Estimated by a model fitted to DFT

| Crystal | Space group | System | Functional | Result |
|---|---|---|---|---|
| monoclinic hafnium oxide | P21/c | Mo–S complex (Mo_Hf–S_O) | ML-estimated HSE06 hybrid DFT | pairing energy ((Mo_Hf–S_O) (q = +4) from Mo_Hf (q = +2) + S_O (q = +2), energy cost of separating the pair) -0.75 eV |
| β-gallium oxide | - | F–La complex (F_O–La_Ga) | ML-estimated HSE06 hybrid DFT | pairing energy (neutral pair from neutral constituents, energy cost of separating the pair) 0.25 eV |
| diamond-cubic germanium | - | Al–Co complex (Al_Ge–Co_i) | ML-estimated HSE06 hybrid DFT | pairing energy (neutral pair from neutral constituents, energy cost of separating the pair) 1.24 eV |
| wurtzite zinc oxide | P63mc | Be–Li complex (Be_Zn–Li_i) | ML-HSE06 hybrid DFT | pairing energy (E_F = E_v + E_g/2, energy cost of separating the pair) 0.21 eV |
| tungstenite (tungsten disulfide) | P63/mmc | Si–Be complex (Si_W–Be_i) | ML-estimated HSE06 hybrid DFT | pairing energy ((Si_W–Be_i) (q = 0) from Si_W (q = -2) + Be_i (q = +2), energy cost of separating the pair) 2.81 eV |
| zinc-blende gallium antimonide | - | complex of a substitutional Zr impurity at the Ga site and interstitial vanadium | ML-estimated HSE06 hybrid DFT | pairing energy ((Zr_Ga–vanadium_i) (q = +2) from Zr_Ga (q = +1) + vanadium_i (q = +1), energy cost of separating the pair) -0.01 eV |
| α-alumina | - | C–Ta complex (C_O–Ta_Al) | ML-HSE06 hybrid DFT | pairing energy ((C_O–Ta_Al) (q = +2) from C_O (q = 0) + Ta_Al (q = +2), energy cost of separating the pair) 0.76 eV |
| HfZrO4 | Pc | Fe on Zr's site next to W on Hf's site, an ordered alloy | estimated HSE06 hybrid DFT | pairing energy ((Fe_Zr–W_Hf) (q = +1) from Fe_Zr (q = -1) + W_Hf (q = +2), energy cost of separating the pair) 0.47 eV |
| HfSiO4 (hafnium silicate) | I41/amd | In–Mn complex (In_Si–Mn_i) | ML-HSE06 hybrid DFT | pairing energy ((In_Si–Mn_i) (q = +2) from In_Si (q = -1) + Mn_i (q = +3), energy cost of separating the pair) 1.8 eV |
| zinc-blende SiGe | F-43m | As on Si's site next to H on Ge's site, an ordered alloy | estimated HSE06 hybrid DFT | pairing energy ((As_Si–H_Ge) (q = 0) from As_Si (q = +1) + H_Ge (q = -1), energy cost of separating the pair) 0.72 eV |
| silicon-I | - | N–Si complex (N_i–Si_i) | estimated HSE06 hybrid DFT | pairing energy (n-type limit, E_F = E_c, energy cost of separating the pair) 2.75 eV |
| rutile SnO2 | P42/mnm | Ge on Sn's site next to Ge on Sn's site | ML-predicted HSE06 hybrid DFT | pairing energy ((Ge_Sn–Ge_Sn) (q = +1) from Ge_Sn (q = 0) + Ge_Sn (q = +1), energy cost of separating the pair) 0.15 eV |
| 4H-silicon carbide | - | Ag–Mo complex (Ag_C–Mo_C) | surrogate HSE06 hybrid DFT | pairing energy ((Ag_C–Mo_C) (q = +3) from Ag_C (q = +1) + Mo_C (q = +2), energy cost of separating the pair) 0.21 eV |
| zinc-blende gallium arsenide | - | Sn–Co complex (Sn_Ga–Co_i) | estimated HSE06 hybrid DFT | pairing energy ((Sn_Ga–Co_i) (q = +2) from Sn_Ga (q = +1) + Co_i (q = +1), energy cost of separating the pair) -0.41 eV |
| rhombohedral LaAlO3 | R-3c | Fe on La's site next to a vacancy of Al | surrogate HSE06 hybrid DFT | pairing energy ((Fe_La–V_Al) (q = 0) from Fe_La (q = 0) + V_Al (q = 0), energy cost of separating the pair) 0.7 eV |
| C-type yttrium oxide | - | F–Li complex (F_O–Li_Y) | ML-estimated HSE06 hybrid DFT | pairing energy (n-type limit, E_F = E_c, energy cost of separating the pair) -0.04 eV |
| rutile TiO2 | P42/mnm | Ba on Ti's site next to Fe on Ti's site | ML-HSE06 hybrid DFT | pairing energy ((Ba_Ti–Fe_Ti) (q = -4) from Ba_Ti (q = -2) + Fe_Ti (q = -2), energy cost of separating the pair) -0.11 eV |
| wurtzite aluminum nitride | P63mc | Zn–Fe complex (Zn_Al–Fe_i) | estimated HSE06 hybrid DFT | pairing energy ((Zn_Al–Fe_i) (q = +2) from Zn_Al (q = 0) + Fe_i (q = +2), energy cost of separating the pair) 1.5 eV |
| ZrSiO4 (zirconium silicate) | I41/amd | Mg–F complex (Mg_Si–F_i) | estimated HSE06 hybrid DFT | pairing energy (p-type limit, E_F = E_v, energy cost of separating the pair) 1.09 eV |
| alpha-quartz silica | - | Y–N complex (Y_Si–N_i) | surrogate HSE06 hybrid DFT | pairing energy (neutral pair from neutral constituents, energy cost of separating the pair) 2.89 eV |
| wurtzite gallium nitride | - | Sr–Ga complex (Sr_Ga–Ga_i) | ML-estimated HSE06 hybrid DFT | pairing energy (neutral pair from neutral constituents, energy cost of separating the pair) 3.54 eV |
| 2H-molybdenum disulfide | - | N–Zr complex (N_S–Zr_Mo) | ML-estimated HSE06 hybrid DFT | pairing energy ((N_S–Zr_Mo) (q = -3) from N_S (q = -1) + Zr_Mo (q = -2), energy cost of separating the pair) -0.8 eV |
| beta-silicon nitride | - | O–Y complex (O_N–Y_Si) | ML-predicted HSE06 hybrid DFT | pairing energy (neutral pair from neutral constituents, energy cost of separating the pair) 5.23 eV |
| zinc-blende GaP | F-43m | Y on Ga's site next to interstitial Li | ML-predicted HSE06 hybrid DFT | pairing energy ((Y_Ga–Li_i) (q = +1) from Y_Ga (q = 0) + Li_i (q = +1), energy cost of separating the pair) 0.13 eV |